Rough figures, taken from calculations and perturbed at random

We ran approximate HSE06 on Al occupying one Hf site paired with Ba on the Hf sublattice at nearest-neighbour distance in m-HfO2 (remark: the host may rearrange around Al_Hf–Ba_Hf(0); the host may rearrange around Al_Hf–Ba_Hf(-1)) and found that its thermodynamic 0/-1 level above the valence band is 0.69 eV. We ran approximate HSE06 on the Ge_Ga substitutional defect with Sc occupying one Ga site as its nearest neighbour in wurtzite GaN and found that its equilibrium binding energy at the valence band's top is 0.39 eV. We ran approximate HSE06 on Ga replacing a Si atom beside Ga in place of one Si atom in α-quartz SiO2 (remark: the host may rearrange around Ga_Si–Ga_Si(+1)) and found that its binding energy (positive if they attract) (Ga_Si(0) + Ga_Si(+1) → Ga_Si–Ga_Si(+1)) is 1.34 eV. When S on N's site next to Ti on Al's site in wurtzite AlN is calculated with approximate HSE06, the energy of the +2/+1 transition above the valence band top is 2.53 eV. We ran approximate HSE06 on substitutional Ti on the Al site with a single Si atom replacing Al as its nearest neighbour in α-Al2O3 and found that its thermodynamic charge transition level (-1/-2) from the valence band is 7.06 eV. When the first-neighbour pair formed by Al on the Si sublattice and the Al-on-Si substitution in 4H-SiC is calculated with approximate HSE06, the binding energy (positive if they attract) (Al_Si(-1) + Al_Si(0) → Al_Si–Al_Si(-1)) is 0.01 eV. When a complex of Ge replacing a Si atom and interstitial Li in silicon is calculated with approximate HSE06, the E_B (neutral) is 0.05 eV. We ran approximate HSE06 on gallium replacing a hafnium atom paired with tantalum on the hafnium site in HfZrO4 in Pc (an ordered alloy) and found that its depth of the -1/-2 level below the CBM is 0.52 eV. We ran approximate HSE06 on the Sn_Ga-V_Ga pair, q = -2 in Ga2O3 in C2/m (β-phase) (remark: r2SCAN's barrier changed by -0.33 eV from the smaller supercell to the larger, so it may not be converged in the cell's size) and found that its energy barrier for diffusion (excluding formation) (along [0 1 0]) is 3.28 eV.